Surrogate-model predictions

Y5Si3(10-10)/LaCuOSe(100) was studied in ML-estimated r2SCAN+rVV10 (remark: this method failed a lab check: work of separation), where its work of separation equals 1.8 J m⁻². Cr3C2(100)/MnSb(10-10) was studied in ML-estimated r2SCAN+rVV10, where its work of separation equals 2.9 J m⁻². Within ML-estimated r2SCAN+rVV10, Ni2B(101)/TmTl(100) is found to have a work of separation of 3.8 J m⁻². Ir2P(111)/ScPt(110) was studied in ML-estimated r2SCAN+rVV10, where its work of separation equals 3.5 J m⁻². Within ML-estimated r2SCAN+rVV10, OsAl2(101)/K2O(110) is found to have a work of separation of 2.1 J m⁻². Within ML-estimated r2SCAN+rVV10, ThNi2(0001)/YFeO3(110) (remark: this method failed a lab check: work of separation) is found to have a work of separation of 2.8 J m⁻². ScRh3(100)/FeSn(0001) was studied in ML-estimated r2SCAN+rVV10, where its work of separation equals 4.4 J m⁻². Within ML-estimated r2SCAN+rVV10, TiC(100)/SiO2(001) [P4_12_12] (remark: this method failed a lab check: work of separation) is found to have a work of separation of 1.9 J m⁻². PtSe2(0001)/Ga(001) was studied in ML-estimated r2SCAN+rVV10, where its work of separation equals 0.6 J m⁻². P4/mmm PdHg(101) on I4/mcm CuAl2(101) was studied in ML-estimated r2SCAN+rVV10, where its work of separation equals 2.6 J m⁻². Ca3BN3(110)/Mg2Sn(111) was studied in ML-estimated r2SCAN+rVV10, where its work of separation equals 1.4 J m⁻². Within ML-estimated r2SCAN+rVV10, LaZn5(10-10)/In(110) is found to have a work of separation of 1.8 J m⁻².